Estimated by a model fitted to DFT

[ML-predicted r²SCAN+rVV10] orthorhombic Y4C5 (010) on top of orthorhombic InGaN2 (010) [wurtzite (10-10)] (remark: this method failed a lab check: work of separation): work of separation = 2.33 J/m²
[ML-predicted r²SCAN+rVV10] Pm-3m LaPd3(100) on Fm-3m VN(100): work of separation = 2.39 J/m²
[ML-predicted r²SCAN+rVV10] hexagonal VB2 (10-11) on top of rhombohedral Ti5Al2C3 (0001): work of separation = 4.7 J/m²
[ML-predicted r²SCAN+rVV10] monoclinic Pt6Si5 (001) on top of orthorhombic ScSi (010): work of separation = 2.99 J/m²
[ML-predicted r²SCAN+rVV10] tetragonal NbRu (111) on top of rhombohedral KHoS2 (10-14) (remark: this method failed a lab check: work of separation): work of separation = 1.91 J/m²
[ML-predicted r²SCAN+rVV10] Fm-3m Ni(100) on Pna21 BiInO3(100) (remark: this method failed a lab check: work of separation): work of separation = 2.01 J/m²
[ML-predicted r²SCAN+rVV10] wurtzite-kesterite Ag2ZnSiS4 (010) on top of trigonal HfSe2 (0001): work of separation = 0.29 J/m²
[ML-predicted r²SCAN+rVV10] hexagonal Ru (10-10) on top of tetragonal CdGeAs2 (110) (remark: this method failed a lab check: work of separation): work of separation = 3.09 J/m²
[ML-predicted r²SCAN+rVV10] delafossite PtCoO2 (11-20) on top of tetragonal Cu2CdSiTe4 (001) (remark: this method failed a lab check: work of separation): work of separation = 1 J/m²
[ML-predicted r²SCAN+rVV10] hexagonal YCu5 (11-21) on top of CrSi2-type TaGe2 (0001): work of separation = 3.02 J/m²
[ML-predicted r²SCAN+rVV10] monoclinic CoGe (001) on top of body-centered cubic K (100): work of separation = 1.16 J/m²
[ML-predicted r²SCAN+rVV10] delafossite PtCoO2 (11-20) on top of hexagonal Sm (0001): work of separation = 4.49 J/m²
[ML-predicted r²SCAN+rVV10] R-3c Ti2O3(0001) on Fm-3m LaH2(111): work of separation = 1.64 J/m²
[ML-predicted r²SCAN+rVV10] tetragonal Ta2B (001) on top of monoclinic ZrTe3 (10-1): work of separation = 2.64 J/m²
[ML-predicted r²SCAN+rVV10] tetragonal Pt2Si (100) on top of hexagonal AgCoO2 (10-10) (remark: this method failed a lab check: work of separation): work of separation = 1.96 J/m²
[ML-predicted r²SCAN+rVV10] I4/m Nb5Se4(100) on Pm-3m Ni3Si(110): work of separation = 2.35 J/m²
[ML-predicted r²SCAN+rVV10] monoclinic Co2Al9 (011) on top of monoclinic BaBiO3 (001) (remark: this method failed a lab check: work of separation): work of separation = 2.8 J/m²
[ML-predicted r²SCAN+rVV10] Im-3m Ta(110) on I4/mmm Ba2SnO4(001) (remark: this method failed a lab check: work of separation): work of separation = 1.16 J/m²
[ML-predicted r²SCAN+rVV10] cubic CoGa (110) on top of cubic CdSe (110) (remark: this method failed a lab check: work of separation): work of separation = 1.1 J/m²
[ML-predicted r²SCAN+rVV10] Sr(001) on Ti-ended PbTiO3(100) (tetragonal perovskite structure) (remark: this method failed a lab check: a work of adhesion's change between two substrates): work of separation = 1.99 J/m²
[ML-predicted r²SCAN+rVV10] Im-3m V(100) on P6/mmm AlB2(0001): work of separation = 5.05 J/m²
[ML-predicted r²SCAN+rVV10] cubic Fe (111) on top of tetragonal Sm2O2Te (101) (remark: this method failed a lab check: work of separation): work of separation = 1.83 J/m²
[ML-predicted r²SCAN+rVV10] tetragonal CuAl2 (211) on top of cubic FeRh (110): work of separation = 3.55 J/m²
[ML-predicted r²SCAN+rVV10] Fm-3m Ca(100) on I4/mmm NbGa3(001): work of separation = 2.15 J/m²
[ML-predicted r²SCAN+rVV10] P4/mmm NbIr(101) on Fm-3m LaBi(100): work of separation = 2.18 J/m²
[ML-predicted r²SCAN+rVV10] cubic SiC2N4 (100) on top of tetragonal Rb2HgO2 (001): work of separation = 0.41 J/m²
[ML-predicted r²SCAN+rVV10] orthorhombic LiC (011) on top of trigonal Sm2O2Se (01-11): work of separation = 0.6 J/m²
[ML-predicted r²SCAN+rVV10] P-31m Ta2N(11-2-1) on Fm-3m PbF2(110) (remark: this method failed a lab check: work of separation): work of separation = 1.45 J/m²
[ML-predicted r²SCAN+rVV10] P-3m1 Ti2O(10-10) on I4/mmm RbAgO(101) (remark: this method failed a lab check: work of separation): work of separation = 2.65 J/m²
[ML-predicted r²SCAN+rVV10] P-421c Pd4Se(001) on P63/mmc Ta2AlC(0001): work of separation = 5.16 J/m²
[ML-predicted r²SCAN+rVV10] P-3m1 Ta2C(10-10) on Fd-3m LaNi2(100): work of separation = 4.33 J/m²
[ML-predicted r²SCAN+rVV10] P-62m Pd2Si(11-21) on I4/mcm Ta5Ge3(110): work of separation = 3.79 J/m²